According to ML-r²SCAN, TiNb6VZn2Fe18 (R3m) has a worst-axis resistivity scaling figure of merit ρ0 × λ of 21 ×10⁻¹⁶ Ω m².
At the ML-r2SCAN+rVV10 level, ZrBr4 (P2/c) shows a vibrational Helmholtz free energy at 600 K of -225 meV per atom.